All results below come from a machine-learned surrogate that estimates what the named method would give; none is a calculation or measurement. Some random noise has been added.

Our ML-estimated r2SCAN estimate of the separation energy per unit area (after relaxation, impurity kept on the side that minimizes the energy) for an interface holding a sheet density of 3.8e14 S atoms per cm² between Au(001) and TaC(001) (rock salt structure) (remark: not checked against measurements) is 0.73 J/m².
Turning to Ag(111) in contact with MoO2(-101) (tugarinovite structure) across an interface containing 0.87 ML of Al (remark: this method has passed no lab check, and failed one on pairs that react), the ML-estimated r2SCAN+rVV10 impurity-modified work of separation amounts to 2.2 J/m².
For reference, the ML-estimated r2SCAN relaxed separation work (lower of the values for leaving the impurity on the film or on the substrate) for Cu(111)/Si-ended W5Si3(110) (W5Si3 structure) with a sheet density of 9.7e14 O atoms per cm² between film and substrate (remark: not checked against measurements) is about 0.2 J/m².
Next is the interface between Ag(001) and rutile-type IrO2(101) containing H at an areal density of 10.2 nm^-2 (remark: not checked against measurements), where ML-estimated r2SCAN puts the work of adhesion (energy per area to part the interface into relaxed surfaces, leaving the impurity where the energy is lower) at about 0.85 J/m².
According to ML-estimated r2SCAN+rVV10, the relaxed work of separation for Os(0001) bonded to ε-TaN-type TaN(10-11) with S at a dose of 9.0e14 cm^-2 in between (remark: this method has passed no lab check, and failed one on pairs that react) equals 1.8 J/m².
Method: ML-estimated r2SCAN+rVV10; property: work of separation; structure: the In(101)/Ti-ended Mn5Si3-type Ti5Si3(0001) junction incorporating 2.1e14 S atoms per square centimetre (remark: this method has passed no lab check, and failed one on pairs that react); value: 1.6 J/m².
Turning to molybdenum disilicide-type WSi2(101) covered first with 0.95 ML of C and then with W(110) (remark: not checked against measurements), the ML-estimated r2SCAN impurity-modified work of separation amounts to 2.4 J/m².
For CuPd(110)/RuO2(100) (rutile structure) with H at 13.4 atoms per nm² between film and substrate (remark: this method has passed no lab check, and failed one on pairs that react), the relaxed separation energy per unit area at the ML-estimated r2SCAN+rVV10 level of theory is about 1.6 J/m2.
Note that the ML-estimated r2SCAN work of separation for W(110)/polar orthorhombic hafnia-type HfO2(210) with H impurities at 7.9e14 cm⁻² between film and substrate (remark: not checked against measurements) is 0.8 J/m².
Applied to the NiAl(110)/ζ-Fe2N-type V2C(111) junction incorporating a sheet density of 9.7e14 C atoms per cm² (remark: not checked against measurements), ML-estimated r2SCAN gives the relaxed interfacial work of separation as 2.3 J/m².
Estimated interfacial work of separation for an interface holding 10.2 B atoms per square nanometre between Bi(0001) and ZrO2(001) (baddeleyite structure) (remark: this method failed a lab check: a work of adhesion's change between two substrates) (ML-estimated r2SCAN+rVV10): 0.2 J/m2.
